Estimates, from a fitted model

Columns: ML-estimated electron effective mass m_e* [m₀]; ML-estimated high-frequency dielectric constant
Rb2ZnSe2 (Ibam) = 0.286 3.83
TeEu0.04Sn0.96 = 0.097 42.5
Cs2SO2 = 1.00 2.84
In0.987Eu0.013Te = 0.257 14.7